Estimates, from a fitted model

# ML-estimated formation enthalpy [eV/atom]; ML-estimated Young's modulus [GPa]; ML-estimated bulk modulus K [GPa]
Zr0.66Ti0.34AgO3 = -2.3 160 157
Na2H2SO5 = -1.7 39.5 31.8
Bi2Zn3 = -0.02 40.1 46.4
trinickel diarsenide (Ni3As2) = -0.31 131 141
cadmium selenate (CdSeO4) = -1.1 71 63
SnBa3 = -0.50 25.3 18.0
CoS0.267Ga0.623 = -0.36 188 146
RuNiF6 = -2.0 64 29.0